Neural-network predictions for real and hypothetical materials (not first-principles results).

When HgCa₃Se₄ (space group P3m1, No. 156) is calculated with ML-r²SCAN, the largest longitudinal d is 17 pC/N.
When hafnium titanate (space group P2₁2₁2, No. 18) is calculated with ML-r²SCAN, the largest longitudinal d is 1 pC/N.